Rough figures, taken from calculations and perturbed at random

Crystal & Symmetry & Case & Theory & Remark & Result \\
\hline
bixbyite In2O3 & Ia-3 & Zn on In's site next to Zr on In's site & approximate DFT-HSE06 & - & association energy for neutral pair from neutral constituents (> 0 is attractive) 1.75 eV \\
m-HfO$_{2}$ & - & zirconium–lanthanum complex (Zr$_{Hf}$–La$_{Hf}$) & approximate DFT-HSE06 & - & association energy for neutral pair from neutral constituents (> 0 is attractive) 0.42 eV \\
gallium nitride (GaN) & - & vacancy–carbon complex (V$_{N}$–C$_{Ga}$) & approximate DFT-HSE06 & C_Ga–v_N can rearrange into a lower defect & association energy for n-type limit, E$_{F}$ = E$_{c}$ (> 0 is attractive) 1.96 eV \\
4H-SiC & P6$_{3}$mc & scandium–beryllium complex (Sc$_{Si}$–Be$_{Si}$) & approximate DFT-HSE06 & Be_Si–Sc_Si(+1) can rearrange into a lower defect; Be_Si–Sc_Si can rearrange into a lower defect & (1+/0) charge transition level above the VBM -0.11 eV \\
rhombohedral aluminum oxide (Al$_{2}$O$_{3}$) & R$\bar{3}$c & migration of the tantalum interstitial, corundum, 5+ charge state & approximate DFT-r2SCAN & 1 of the search's elastic bands or relaxations gave no result, which could hide a lower path; In r2SCAN a form with the displaced host atom further from the guest, or the host further rearranged, lies up to 0.3 eV below the lowest compact form & barrier to migration in the [0 0 1] direction 4.56 eV \\